# Approximate values from a learned model

Calculations on Fe on Zn's site in ZnAl2S4 in Fd-3m with ML-HSE06 (remark: further charges may be stable) yield a donor level (+1/0) above Ev of 0.83 eV.

With ML-r²SCAN, we obtain for orthorhombic Ti5TaCu8 in Pmmm, No. 47 a heat of formation of -0.06 eV per atom.

Calculations on monoclinic BiRuO4 in C2, No. 5 with ML-r²SCAN (remark: without LO-TO splitting) yield a highest optical phonon frequency at Γ of 726 cm-1.

Calculations on a native Sr interstitial in orthorhombic strontium orthogermanate in Cmce, No. 64 with ML-r2SCAN with HSE06 band edges (remark: further charges may be stable) yield a donor level (+1/0) above Ev of 4.70 eV.

With ML-r2SCAN+rVV10, we obtain for double-layer VOBr2 (remark: this method failed a lab check) a work of adhesion of 0.235 J m-2.

With ML-r²SCAN, we obtain for orthorhombic ordered Ba0.75Ca0.25O in P212121, No. 19 a predicted energy band gap of 3.02 eV.

With ML-r²SCAN, we obtain for cubic CuAuSn in F-43m, No. 216 a shear modulus of elasticity of 20.1 GPa.

Calculations on monoclinic CaLaAlGeO6 in C2/c, No. 15 with ML-HSE06 yield a predicted energy band gap of 5.54 eV.

Calculations on TiVRu2Ga4 in P2/m with ML-r²SCAN yield a K0 of 163 GPa.

Calculations on rhombohedral Sc2SeS2 in R-3m, No. 166 with ML-r2SCAN and r2SCAN+rVV10 yield a static dielectric constant κ of 17.4.

Calculations on a Ni2In3 contact on 3C-SiC(110) with ML-r2SCAN with HSE06 band edges (remark: this method failed a lab check) yield a ΦBn of 0.71 eV.

With ML-r2SCAN+rVV10, we obtain for a neutral Sc monovacancy in triclinic ScPSe4 in P-1, No. 2 (Sc-rich conditions) an E_form of 7.06 eV.

With ML-r²SCAN, we obtain for Co and Ho on each other's sites in orthorhombic HoCoSi in Pnma, No. 62 (charge: 0) a total energy change on exchanging the positions of two nearby atoms of 3.79 eV.

With ML-HSE06 + spin-orbit coupling, we obtain for the AlAs–In0.375Ga0.625As0.3125Sb0.6875 heterointerface, pseudomorphic on GaSb(110) (remark: this method failed a lab check) a CBO (In0.375Ga0.625As0.3125Sb0.6875 relative to AlAs) of -0.16 eV.

Calculations on orthorhombic SrZn2Se3 in Cmcm, No. 63 with ML-r2SCAN+rVV10 (remark: without LO-TO splitting) yield a highest optical phonon frequency at Γ of 257 cm-1.

With ML-r²SCAN, we obtain for hexagonal CaZn2 in P6/mmm, No. 191 a predicted energy band gap of 0.00 eV.